Estimates, from a fitted model

For each compound: ML-estimated melting temperature [K]; ML-estimated highest phonon frequency [cm⁻¹]; ML-estimated Debye temperature [K]
KMgCl3 | 831 332 293
GdAgCl4 (No. 2) | 808 249 178
Pd2In | 1469 203 236
NiO2 | 1279 653 472
Rb2Ho6In2S13 | 1653 353 245
S4O4Rh | 789 823 322
Sr0.46Eu1.54GeO4 | 1836 744 347
K2As2SeBr12 | 494 277 125
Tl4Co3Cl10 | 697 288 160
CuTl | 710 176 158
Ag3As (No. 59) | 931 165 198
BaGeS3 | 1245 449 227
Ce26In9Ru8 | 1098 195 168
Ag0.91Pd0.09Cl | 666 185 151
BaF | 1379 173 218
Bi7Te | 583 110 122
LuPt | 2404 132 207
Li3PtF7 | 830 636 348
ZrNi4 | 1712 314 386
Te0.91Cs0.09 | 675 167 130
CsEuAsSe3 | 997 247 151
PtBr | 778 246 128
Cs3P | 752 168 108
Te7Ir (No. 200) | 902 185 167
K2Si3 | 974 513 304
AgRb2InF6 | 1042 497 240
ZnCu2 | 1122 232 307
Sb2ClF13 | 329 850 180
Tm3HoP4 | 2707 295 343
ZrC2 | 2803 1119 640
Ca2CoH4Ge4O9 | 956 1796 370
Na8CeO6 | 1287 476 460